ML estimates for known or invented materials (not first-principles results).

Calculations on Ba$_{7}$At$_{2}$Cl$_{12}$ (P2$_{1}$) with ML-r²SCAN+rVV10 shifted to the HSE06 gap yield a birefringence at a wavelength of 589 nm of 0.0131.
With ML-r²SCAN, we obtain for Zr$_{3}$BeNi$_{5}$Ge$_{5}$C$_{2}$ (Cm) a cohesive energy of 5.40 eV atom⁻¹.
Calculations on Hf$_{2}$SiTiCu$_{2}$Al$_{2}$ (P$\bar{4}$m2) with ML-r²SCAN yield an Im ε$_{inter}$ at ħω = 1.25 eV of 28.3.
Calculations on the strontium indium phosphide Sr$_{2}$InP (P2$_{1}$/m) with ML-r²SCAN (remark: probably metallic, and in good metals electrons carry most of the heat) yield a κ$_{L}$,min of 0.454 W/mK.